Calculated results with some random noise added

* polar orthorhombic HfO2, Mg in place of one Hf atom paired with Ta replacing a Hf atom: approximate HSE06 (remark: the host may rearrange around Mg_Hf–Ta_Hf(+1); the host may rearrange around Mg_Hf(0)) binding energy (positive if they attract) (Mg_Hf(0) + Ta_Hf(+1) → Mg_Hf–Ta_Hf(+1)) 0.92 eV
* wurtzite GaN, Si_Ga substitution beside a C_Ga substitution: approximate HSE06 pair binding energy (C_Ga(+1) + Si_Ga(+1) → C_Ga–Si_Ga(+2)) -0.45 eV
* cubic GaSb, first-neighbour pair formed by a vacant Ga site and a single Sb vacancy: approximate HSE06 (remark: v_Sb can rearrange into a lower defect) binding energy (positive if they attract) (v_Ga(-1) + v_Sb(+1) → v_Ga–v_Sb(0)) 1.78 eV
* 4H-SiC, single C interstitial paired with P at a site normally held by C at nearest-neighbour distance: approximate HSE06 binding energy with the Fermi level at mid-gap -0.17 eV